Estimated by a model fitted to DFT

compound  theory  remark  W_sep [J m⁻²]
trigonal IrGe4(10-11)/orthorhombic perovskite BaTiO3(010) junction  ML-r2SCAN+rVV10  this method failed a lab check: work of separation  0.81
F-43m CdS(110) on Cmcm BaPdS2(110)  ML-r2SCAN+rVV10  -  0.59
Au(001) on BiOCl(001) (matlockite structure)  ML-r2SCAN+rVV10  this method failed a lab check: a work of adhesion's change between two substrates  0.42
cubic Mo3Si(100)/fluorite-type PtIn2(110) junction  ML-r2SCAN+rVV10  -  2.83
CrB-type TaB(010)/orthorhombic FeB(110) junction  ML-r2SCAN+rVV10  -  4.75
cubic HfPdSn(110)/monoclinic ZrS3(001) junction  ML-r2SCAN+rVV10  -  1.36
cubic V3Ge(100)/MgCu2-type NdPt2(100) junction  ML-r2SCAN+rVV10  -  3.64
orthorhombic PtO2(010)/monoclinic Cu2GeSe3(010) junction  ML-r2SCAN+rVV10  -  1.33
hexagonal PtSb(10-11)/CuAu-I-type MnPt(110) junction  ML-r2SCAN+rVV10  -  2.81
cubic FeSi(110)/orthorhombic BaAu2P4(001) junction  ML-r2SCAN+rVV10  -  2.36
B2 NdZn(100)/hexagonal YGa2(11-20) junction  ML-r2SCAN+rVV10  -  2.29
Fm-3m Au(100) on I-42d CuInTe2(001)  ML-r2SCAN+rVV10  this method failed a lab check: work of separation  1.43